{"compound": "Fd-3m PrMg2(111) on P31c Si3N4(10-10)", "method": "ML-r²SCAN+rVV10 with HSE06 band edges", "remark": "this method failed a lab check; 4f levels left out", "p-SBH [eV]": 2.85}
{"compound": "Cs2ThIBr5", "space_group": "I4mm, No. 107", "method": "ML-r²SCAN+rVV10", "atomisation energy per atom including spin-orbit effects [eV/atom]": 3.73}
{"compound": "C7H12N4O5", "space_group": "P21", "method": "ML-r²SCAN+rVV10 shifted to the HSE06 gap", "optical birefringence at 589 nm": 0.197}
{"compound": "CuCrO5", "space_group": "Cmcm", "method": "ML-r²SCAN+rVV10", "E(lowest non-FM order) − E(FM) [meV per magnetic atom]": -13}
{"compound": "Mg5ZnO6", "space_group": "C2/m, No. 12", "method": "ML-r²SCAN+U", "predicted direct gap Eg^dir [eV]": 4.82}
{"compound": "C19H18FNO", "space_group": "P21, No. 4", "method": "ML-HSE", "electronic zero-frequency reflectivity R(0)": 0.0617}
{"compound": "Y3AgS2", "space_group": "F-43m, No. 216", "method": "ML-r²SCAN", "density of states at the Fermi level [per eV per atom]": 0.635}
{"compound": "Pt2InAu", "space_group": "Imma", "method": "ML-r²SCAN", "cohesive energy of the solid [eV/atom]": 4.67}
{"compound": "Ti4RuS8", "space_group": "C2/m, No. 12", "method": "ML-r²SCAN", "R at λ = 633 nm [%]": 36.9}
{"compound": "SrRu2C2", "space_group": "Fddd, No. 70", "method": "ML-r²SCAN", "imaginary part of the interband dielectric function at 1.5 eV": 16.6}
{"compound": "Sr2Ta2O7", "space_group": "Imma, No. 74", "method": "ML-r²SCAN", "predicted direct gap Eg^dir [eV]": 3.68}
{"compound": "Ba3CeCrTe6", "space_group": "Imma", "method": "ML-r²SCAN+rVV10 shifted to the HSE06 gap", "direct absorption onset at α = 10 μm⁻¹ [eV]": 1.76}